Ga2AsSb(110)/TiIr3 interface / ML-DFT-r2SCAN / interfacial energy σ 0.78 J/m^2
HfSe2 monolayer/VTe2 / ML-r2SCAN+rVV10 / unrelaxed interfacial cleavage energy 0.27 J/m^2
monoclinic Ba2SiSe4 [P21/m], As dopant on a Se site / ML-r2SCAN+rVV10 with HSE06 band edges (remark: further charges may be stable) / (1-/0) charge transition level above the VBM 1.29 eV
CaY3Al2B3Pd11 [Cmcm], (110) surface / ML-r2SCAN+rVV10 / WF 3.77 eV
tetragonal Bi10Cd2S17 [P-4] / ML-DFT-HSE06 / estimated band gap 1.76 eV
tetragonal MnZr15Pb16O48 [I4mm] / ML-DFT-r2SCAN / formation energy per atom -2.64 eV per atom
ScNi8Ge2Ir7 [P4/mmm] / ML-DFT-r2SCAN / formation energy per atom -0.18 eV per atom
crystalline Hf3TaC4 on amorphous Al2O3 with 7 O/nm² between them / ML-DFT-r2SCAN (remark: a learned potential made the glass; this method failed a lab check) / effective work function (EWF) 4.03 eV
a-SiCaON (29.9 at.% Si, 10.5 at.% Ca, 38.1 at.% O and 21.5 at.% N) / ML-DFT-r2SCAN (remark: a learned potential made the glass) / ε_s 8.3
orthorhombic H3PO3 [Pna21], Se dopant on a P site / an ML model of the study of a defect (r2SCAN, against HSE06's band edges) (remark: further charges may be stable) / defect formation energy (DFE) with E_F at the center of the band gap, under defect-favoring growth conditions 2.17 eV
trigonal S (elemental sulfur) [P3121], S vacancy diffusion, path: the easiest / ML-HSE06 on a learned potential's paths / diffusion barrier 0.69 eV
a-Ge–Sb–Se (36 at.% Ge, 9 at.% Sb and 55 at.% Se) / ML-r2SCAN+rVV10 (remark: a learned potential made the glass) / mass density 4.76 g/cc
tetragonal PbPd5P(1 0 4) slab [P4/mmm] / ML-DFT-r2SCAN / WF 4.62 eV
Y3Sc4VAg8Hg3F37 [P-1], (1-10) surface / ML-DFT-r2SCAN / surface formation energy 0.34 J/m^2
orthorhombic AlLi3Cl6 [Pca21] / ML-r2SCAN+rVV10 / formation energy per atom -2.00 eV per atom
amorphous aluminum silicon lanthanum oxide (Si/(Al+Si+La) = 0.28, La/(Al+Si+La) = 0.08) / ML-DFT-r2SCAN (remark: a learned potential made the glass) / ε_s 8.4
AlP(001)/Ti3Rh5 interface / ML-DFT-r2SCAN / interfacial energy σ 0.82 J/m^2
orthorhombic Hf2Sb [Pnnm], neutral vacant Sb site, Sb-rich conditions / ML-DFT-r2SCAN / ΔE_f 3.99 eV
monoclinic La3SrSbSe4 [P2/m] / ML-DFT-r2SCAN / estimated band gap 0.55 eV
Na3AuMg2 [Fd-3m], neutral Mg vacancy, Mg-rich / ML-DFT-r2SCAN / ΔE_f 0.74 eV
Ge(111)/Ni3B interface / ML-r2SCAN with HSE06 band edges (remark: this method failed a lab check) / φ_Bn 0.62 eV
orthorhombic MgTl2LiCl5 [Pnnm] / ML-r2SCAN+rVV10 / incompressibility 28.9 GPa
a-SiBC (atomic ratio Si:B:C = 38:44:18, 2.341 g/cc) / ML-r2SCAN+rVV10 (remark: a learned potential made the glass) / Young modulus 179 GPa
Ru solute in Ti at 550 K / ML-DFT-r2SCAN / GB segregation free energy -0.54 eV
ScMg2Cu9 [R-3m] / ML-DFT-r2SCAN / formation energy per atom -0.12 eV per atom
rhombohedral Hf3ON3Cl(32-51) slab [R-3m], from the bulk band edges / ML-DFT-r2SCAN / E_vac − E_VBM 5.82 eV
Li5Ba3Al2 [P4/mbm] / ML-DFT-r2SCAN / estimated band gap 0.00 eV
tetragonal PtIr2CrN [P4/mmm] / ML-DFT-r2SCAN / shear modulus 142 GPa
tetragonal Ga5Al8Y4P2 [P4/nmm] / ML-DFT-r2SCAN / shear modulus 41.1 GPa
InP(001)/Mo2B interface / ML-DFT-r2SCAN / interfacial energy σ 1.03 J/m^2
monoclinic ordered Zn0.25Cd0.75IrO3 [Pc] / ML-DFT-r2SCAN / average linear thermal expansion coefficient at room temperature 6.4 ×10⁻⁶ K⁻¹
amorphous bismuth germanium hafnium oxide (Ge/(Bi+Ge+Hf) = 0.43, Hf/(Bi+Ge+Hf) = 0.13) / ML-r2SCAN+rVV10 (remark: a learned potential made the glass) / mass density 6.98 g/cc